ML estimates for known or invented materials (not simulated directly)

Formula; Space group; Theory; Long-wavelength limit of the optical refractive index n_∞
orthorhombic Lu2Sc3Fe3O12; Imm2; ML-r²SCAN shifted to the HSE06 gap; 2.08